Formula, Symmetry, Case, Functional, Remark, Result
"amorphous indium-selenium-sulfur (11 at.% In, 51 at.% Se and 38 at.% S)", -, -, ML-r2SCAN+rVV10, a learned potential made the glass, modulus of elasticity in tension 16 GPa
Au(100)/LaAsTe(001) stack, -, -, ML-r2SCAN+rVV10 with HSE06 band edges, this method failed a lab check, Φ_Bn 0.1 eV
K3LaNb2O6, P-3m1, -, ML-DFT-r2SCAN, -, average electron effective mass 1.4 mₑ
chromium gallium telluride (CrGa2Te6), "C2/m, #12", (111) face, ML-DFT-r2SCAN, -, WF 5.1 eV
Bi11U12O44(PO4), "C2, #5", -, ML-r2SCANh, -, estimated band gap 2.2 eV
"In0.8125Ga0.1875As/AlAs0.125Sb0.875 heterojunction, strained to GaAs (001)", -, -, ML-HSE06 + SOC, this method failed a lab check, CBM of AlAs0.125Sb0.875 relative to In0.8125Ga0.1875As 0.6 eV
calcium antimonide (CaSb), "P63/mmc, #194", (10-12) face, ML-r2SCAN+rVV10, -, WF 3.5 eV
Ca3La2Zr3O12, Ia-3d, "neutral La vacancy, La-rich", ML-DFT-r2SCAN, -, energy of formation 13.5 eV